Surrogate-model predictions

surrogate HSE06 run on 4H-SiC, substitutional Sb on the Si sublattice next to a F_i interstitial finished: binding energy associated with Sb_Si(+1) + F_i(-1) → Sb_Si–F_i(0) = 0.6 eV
ML-estimated HSE06 run on monoclinic HfO2, La_Hf-Cr_i complex finished: defect-pair binding energy for La_Hf(-1) + Cr_i(+4) → La_Hf–Cr_i(+3) = 1.23 eV